* BiRhC2O6 in C2/c: ML-r2SCAN+U hole eff. mass 3.2 mₑ
* Rb2MnSnBr6 in R-3: ML-r2SCAN+rVV10 hole eff. mass 0.9 mₑ